According to ML-HSE06 hybrid DFT, amorphous Ta40Si38Y22 oxynitride with 11% N (remark: a learned potential made the glass) has a predicted gap with tail states of 4.3 eV.
According to ML-HSE06 hybrid DFT, orthorhombic Mg$_{4}$Mn$_{2}$ZnGe$_{4}$Ru in Ibam has a predicted E$_{gap}$ of 0.0 eV.
According to ML-r2SCAN+rVV10, a film of orthorhombic TlAgTe(100) on tetragonal BaHI(001) (remark: this method failed a lab check) has a W$_{sep}$ of 0.3 J m⁻².
At the ML-r2SCAN meta-GGA level, cubic Zr$_{3}$MnFeSi$_{4}$ in Fm-3m shows a bulk modulus B of 141 GPa.
At the ML-r2SCAN meta-GGA level, Ra2Ti11O24 in R-3 shows a static k value of 70.
According to ML-HSE06 hybrid DFT, La5AsP3 in R3m has a predicted E$_{gap}$ of 0.0 eV.
According to ML-r2SCAN with HSE06 band edges, PdGa$_{5}$ in contact with 3C-SiC(100) (remark: this method failed a lab check) has a Schottky barrier height for electrons of 0.5 eV.
According to ML-r2SCAN+rVV10, orthorhombic YMgIn$_{2}$Br$_{2}$Cl$_{7}$ in Pnma (calculated at 300 K) has a lattice contribution to thermal conductivity in the isotopically pure limit of 0.4 W/mK.
At the ML-r2SCAN+rVV10 with HSE06 band edges level, the trigonal CaMg$_{2}$Bi$_{2}$(0001)/hexagonal Si$_{3}$N$_{4}$(0001) heterojunction shows a barrier height for holes going from CaMg$_{2}$Bi$_{2}$ to Si$_{3}$N$_{4}$ of 2.1 eV.
At the ML-HSE06 + SOC level, the junction between Hg$_{0.5625}$Cd$_{0.4375}$S$_{0.75}$Se$_{0.25}$ and AlSb$_{0.4375}$As$_{0.5625}$ on InP(001) (remark: this method failed a lab check) shows a barrier height for holes going from Hg$_{0.5625}$Cd$_{0.4375}$S$_{0.75}$Se$_{0.25}$ to AlAs$_{0.5625}$Sb$_{0.4375}$ of -0.7 eV.
According to ML-r2SCAN with HSE06 band edges, PdZn in contact with AlGaAs$_{2}$(110) (remark: this method failed a lab check) has a Schottky barrier height for electrons of 0.9 eV.
At the ML-r2SCAN meta-GGA level, the (112) surface of Hf2SbC in I-4m2 shows a workfunction of 3.9 eV.
At the ML-r2SCAN meta-GGA level, the (2 0 -1) surface plane of monoclinic Ir$_{8}$MoTc$_{2}$ in C2/m shows a surface energy γ of 3.0 J m⁻².
According to ML-r2SCAN meta-GGA, hexagonal CuAuGa in P-62m has a bulk modulus B of 129 GPa.
According to ML-HSE06 + SOC, the junction between GaSb$_{0.5625}$As$_{0.4375}$ and Hg$_{0.625}$Cd$_{0.375}$Se on InP(110) (remark: this method failed a lab check) has a barrier height for holes going from GaAs$_{0.4375}$Sb$_{0.5625}$ to Cd$_{0.375}$Hg$_{0.625}$Se of 0.5 eV.
At the ML-r2SCAN+U level, the (1 1 0) surface plane of tetragonal NiAu$_{2}$O$_{4}$ in P4$_{2}$/mbc shows a surface energy γ of 0.9 J m⁻².
At the ML-r2SCAN+rVV10 level, the Bi(01-12)/1L-MoTe$_{2}$ junction shows an unrelaxed work of separation W$_{sep}$ of 0.4 J m⁻².
At the ML-r2SCAN meta-GGA level, the (10-10) surface plane of hexagonal UCoAl$_{4}$ in P-62m shows a workfunction of 3.8 eV.
At the ML-HSE06 + SOC level, the junction between Ga$_{0.125}$In$_{0.875}$As and InAs$_{0.1875}$P$_{0.625}$Sb$_{0.1875}$ on AlAs$_{0.1875}$Sb$_{0.8125}$(110) (remark: this method failed a lab check) shows a barrier height for electrons going from In$_{0.875}$Ga$_{0.125}$As to InAs$_{0.1875}$P$_{0.625}$Sb$_{0.1875}$ of 0.3 eV.
At the ML-r2SCAN+rVV10 level, the (1 0 0) surface plane of triclinic AgCu$_{2}$PO$_{4}$ in P1 shows a surface energy γ of 0.7 J m⁻².
At the ML-r2SCAN meta-GGA level, orthorhombic K$_{4}$SrSi$_{3}$O$_{9}$ in Ama2 shows a κ$_{L}$ (avg., isotopically pure, 300 K, r2SCAN-BTE) of 1.0 W/mK.
At the ML-HSE06 hybrid DFT level, samarium on the mercury site in cubic MgHg$_{3}$Se$_{4}$ in P-43m (remark: further charges may be stable; 4f levels left out) shows a (0/+1) charge transition level above the VBM of 0.8 eV.
According to an ML model of a dielectric-dependent hybrid + SOC, β-Al1.25In0.25Ga0.5O3/β-Al0.75In0.25GaO3 on β-Al0.25Ga1.75O3(001) (remark: this method failed a lab check) has a barrier height for electrons going from β-Al$_{1.25}$In$_{0.25}$Ga$_{0.5}$O$_{3}$ to β-Al$_{0.75}$In$_{0.25}$GaO$_{3}$ of -0.2 eV.
According to ML-r2SCAN+rVV10, amorphous Sn59P21Ga11Al9 oxide (remark: a learned potential made the glass) has an E-modulus of 103 GPa.